Formula, Space group, Case, Method, Remark, Result
Rb3Na(TeO3)2, P-3m1, -, ML-G0W0 with spin-orbit coupling, -, estimated band gap 5.87 eV
NaMg2Si4As7, P2_1, Mg vacancy (V_Mg), ML-hybrid DFT (HSE06), further charges may be stable, transition level above valence band (0/-1) 0.28 eV
"Pnma IrGe(001) on Cmcm YSi(001), fit 2", -, -, ML-r2SCAN+rVV10, this method failed a lab check, work of separation 2.60 J/m²
Nb3VO10, C2/c, -, ML-r2SCAN+rVV10, without LO-TO splitting, highest zone-center phonon frequency 1007 cm-1
GaTe, P6_3/mmc, N-for-Te substitution (N_Te), ML-hybrid DFT (HSE06), further charges may be stable, transition level above valence band (0/-1) 0.06 eV
Mg2TiGeN4, C2/m, -, ML-DFT (r2SCAN), -, hole mass 0.74 m_e
Cs6PbSe4, P6_3mc, -, ML-r2SCAN+rVV10, -, shear modulus 5.9 GPa
Sn3GeO8, Immm, Rh on Ge's site, "an ML model of the study of a defect (r2SCAN, against HSE06's band edges)", further charges may be stable, "defect's formation energy in mid-gap, under the growth that favours it 0.30 eV"